## LiTi2V3O8 (R-3m), neutral O vacancy, O-rich
ML-DFT (r2SCAN) results
formation enthalpy: 5.94 eV

## NiHg2PtW2O11 (P-1), neutral oxygen monovacancy (V_O), O-rich
ML-DFT (r2SCAN) results
formation enthalpy: 2.30 eV